Estimated by a model fitted to DFT

| Formula | Theory | Remark | Ideal work of separation [J/m2] |
|---|---|---|---|
| TbAs(100) on top of NiGe(011) | surrogate r2SCAN+rVV10 | - | 1.3 |
| TmIn3(100) on top of hexagonal MoTe2(0001) | surrogate r2SCAN+rVV10 | this method failed a lab check: work of separation | 0.8 |
| ThTe(110) on top of KLaO2(10-14) | surrogate r2SCAN+rVV10 | this method failed a lab check: work of separation | 1 |
| PtAl(110) on top of GaAs(110) | surrogate r2SCAN+rVV10 | this method failed a lab check: work of separation | 1.8 |